Within ML-r²SCAN+rVV10 with HSE06 band edges, an Ir dopant on a Li site (Ir_Li) in orthorhombic lithium indium diselenide (remark: further charges may be stable) is found to have a transition level above valence band (+1/0) of 1.44 eV.